A fitted model's guesses for possibly hypothetical materials:

[ML-r2SCAN+rVV10] R-3m YOF(0001) on R-3m GeBi2S4(0001): shortest distance across = 3.09 Å
[ML-r2SCAN+rVV10] Pnma SnS(100) on Pnma LaYO3(110): shortest distance across = 2.08 Å
[ML-r2SCAN+rVV10] fcc Au(110)/hexagonal AuSn(0001) stack: shortest distance across = 2.65 Å
[ML-r2SCAN+rVV10] trigonal CaO₂H₂(0001)/β-BaO₂H₂(001) stack: shortest distance across = 1.67 Å
[ML-r2SCAN+rVV10] trigonal ZrSe₂(0001)/orthorhombic RuSb₂(010) stack: shortest distance across = 3.15 Å
[ML-r2SCAN+rVV10] F-43m GaAs(100) on I4/mcm TlSe(110): shortest distance across = 2.44 Å
[ML-r2SCAN+rVV10] Pm-3m CoAl(100) on I4/m Hf5Te4(110): shortest distance across = 2.38 Å
[ML-r2SCAN+rVV10] R3m MoS2(0001) on Cmcm LaRh(001): shortest distance across = 2.48 Å
[ML-r2SCAN+rVV10] Pa-3 PdSb2(110) on Fm-3m ZrO2(110): shortest distance across = 2.05 Å
[ML-r2SCAN+rVV10] hexagonal Pd₂Si(112̄1)/rhombohedral RbDyO₂(0001) stack: shortest distance across = 3.50 Å
[ML-r2SCAN+rVV10] tetragonal Pt₃Ge(101)/hexagonal MoSe₂(0001) stack: shortest distance across = 2.52 Å
[ML-r2SCAN+rVV10] CsCl-type PrCd(110)/tetragonal W₅Si₃(110) stack: shortest distance across = 2.77 Å